Estimated by a model fitted to DFT

{"formula": "rutile TiO2", "case": "interstitially diffusing Fe carrying total charge 0", "xc": "estimated HSE06", "migration energy [eV]": 0.52}
{"formula": "BAs", "case": "mobile interstitial H carrying total charge -1, zinc-blende", "xc": "surrogate r2SCAN", "migration barrier [eV]": 0.97}
{"formula": "SnO", "sg": "P4/nmm", "case": "interstitial Pt in charge state +2, tetragonal", "xc": "ML-estimated HSE06", "kinetic barrier to long-range diffusion [eV]": 1.18}
{"formula": "SiGe", "sg": "F-43m", "case": "migration of interstitial Re, ordered zinc-blende, charge +1", "xc": "ML-estimated r2SCAN", "migration barrier [eV]": 1.45}
{"formula": "diamond", "case": "B atom at an interstitial site in the -2 charge state", "xc": "estimated HSE06", "migration enthalpy [eV]": 2.59}
{"formula": "GaAs", "sg": "F-43m", "case": "O_i^-2, zinc-blende", "xc": "ML-estimated r2SCAN", "migration barrier [eV]": 1.76}
{"formula": "ZrO2", "sg": "P21/c", "case": "Pd(i) with charge +1, monoclinic", "xc": "ML-predicted r2SCAN", "energy barrier for diffusion (excluding formation) [eV]": 2.77}
{"formula": "SiO2", "case": "I_O–V_O complex in charge state +1, α-quartz", "xc": "ML-estimated r2SCAN", "long-range migration barrier [eV]": 4.78}
{"formula": "ZnS", "sg": "F-43m", "case": "vacancy-mediated F diffusion, zinc-blende, on S's site, paired with a vacancy of S, charge -1", "xc": "estimated r2SCAN", "migration energy [eV]": 2.61}
{"formula": "α-Al2O3", "case": "+1 state of As_O + V_O complex", "xc": "surrogate r2SCAN", "energy barrier for diffusion (excluding formation) [eV]": 2.9}
{"formula": "ZnTe", "sg": "F-43m", "case": "interstitial Ge diffusion, zinc-blende, charge 0", "xc": "surrogate r2SCAN", "rate-limiting migration barrier [eV]": 0.47}
{"formula": "ZnSe", "sg": "F-43m", "case": "Lu migration by the vacancy mechanism, zinc-blende, on Zn's site, paired with a vacancy of Zn, charge -1", "xc": "estimated r2SCAN", "migration barrier [eV]": 1.65}
{"formula": "NiSi2", "case": "H_int, fluorite-type", "xc": "ML-estimated r2SCAN", "migration barrier [eV]": 0.59}
{"formula": "bulk 2H-WSe2", "case": "S atom at an interstitial site in the 0 charge state", "xc": "surrogate HSE06", "diffusion barrier [eV]": 1.04}
{"formula": "bixbyite In2O3", "case": "interstitial W [+3]", "xc": "surrogate r2SCAN", "activation energy for migration [eV]": 1.77}
{"formula": "Nb", "sg": "Im-3m", "case": "Br migration by the vacancy mechanism, bcc, on Nb's site, paired with a vacancy of Nb", "xc": "ML-estimated r2SCAN", "long-range migration barrier [eV]": 1.15}
{"formula": "CdTe", "case": "interstitial vanadium diffusion, q = +3", "xc": "ML-predicted DFT-r2SCAN", "migration barrier [eV]": 1.04}
{"formula": "zinc-blende GaSb", "case": "Ta atom at an interstitial site in the +3 charge state", "xc": "ML-estimated r2SCAN", "migration enthalpy [eV]": 1.61}
{"formula": "MgO", "sg": "Fm-3m", "case": "Sb_Mg–V_Mg complex carrying total charge +1, rock-salt", "xc": "estimated r2SCAN", "energy barrier for diffusion (excluding formation) [eV]": 3.46}
{"formula": "Ge", "sg": "Fd-3m", "case": "Sb_Ge–V_Ge complex [+2], diamond-cubic", "xc": "surrogate HSE06", "activation energy for migration [eV]": 1.23}
{"formula": "Sc2O3", "case": "interstitial Se atoms with charge +4, bixbyite", "xc": "ML-estimated r2SCAN", "migration barrier [eV]": 2.09}
{"formula": "ZnO", "case": "Si_i [+2], wurtzite", "xc": "estimated r2SCAN", "diffusion barrier [eV]": 0.97}
{"formula": "3C-SiC", "case": "Re_Si with a neighbouring V_Si [+1]", "xc": "ML-r2SCAN", "migration barrier [eV]": 4.78}
{"formula": "AlN", "case": "As on interstitial sites in charge state +1, wurtzite", "xc": "ML-predicted r2SCAN", "diffusion barrier [eV]": 1.13}